Output of a DFT surrogate for known or invented materials (not simulated directly):

We ran ML-r2SCAN on Te dissolved in Rh at 600 K and found that its Gibbs energy of GB segregation is -0.92 eV. When Zr₂WO₇ (P2₁, no. 4) is calculated with ML-r2SCAN (remark: without LO-TO splitting), the maximum zone-center phonon frequency (no LO-TO splitting) is 927 cm-1. We ran ML-r²SCAN+rVV10 with HSE06 band edges on I on S's site in Ag2In2SeS3 (C2) (in the growth that favours it most) (remark: further charges may be stable) and found that its formation energy ΔE_f with the Fermi level at the center of the bandgap is 1.00 eV. When Ba₃LaYTeO₅ (P1̄, no. 2) is calculated with ML-HSE06, the predicted bandgap is 2.74 eV.